Formula & Symmetry & Case & Functional & Remark & Result \\
\hline
Ag4CrGe3Te8 & R-3m & (11-20) surface & ML-r²SCAN & - & workfunction 4.95 eV \\
AlGaN (81.25% Al)–indium nitride heterointerface (substrate: Al0.8125Ga0.1875N(0001)) & - & - & ML-HSE06+SOC & this method failed a lab check & conduction band offset ΔE_c (positive if lower in the first layer) -1.58 eV \\
Ru3Ge & Pm-3m, #221 & - & ML-PBEsol+SOC & - & bulk resistivity at room temperature 30.5 μΩ cm \\
V2InAsO6 & Cmc21, #36 & - & ML-HSE & - & high-frequency relative permittivity 4.67 \\
Ta3Mn9Nb4 & P3221, #154 & (10-12) face & ML-r²SCAN & - & surface energy 2.48 J/m² \\
InHf4N3 & P63/mmc & - & ML-GGA-PBEsol & - & compression modulus 204 GPa \\
Ba2SrSe2F2 & P-4m2, #115 & - & ML-r2SCAN+rVV10 & - & predicted bandgap energy 2.99 eV \\
InGaAs (87.5% In)–In0.625Al0.375As0.6875Sb0.3125 heterointerface (substrate: GaSb(110)) & - & - & ML-HSE06+SOC & this method failed a lab check & conduction band offset ΔE_c (positive if lower in the first layer) 0.60 eV \\